Surrogate-model predictions

## PtSi(100)/YSF(0001)
surrogate r2SCAN+rVV10 results
remark: this method failed a lab check: work of separation
work of separation: 0.8 J/m2

## Zr3Te(101)/TaS2(0001)
surrogate r2SCAN+rVV10 results
work of separation: 2.19 J/m2

## Cu3Al(100)/SrAu2O4(110)
surrogate r2SCAN+rVV10 results
remark: this method failed a lab check: work of separation
work of separation: 3.57 J/m2

## NbGe2(10-10)/Cu3Al(100)
surrogate r2SCAN+rVV10 results
work of separation: 2.44 J/m2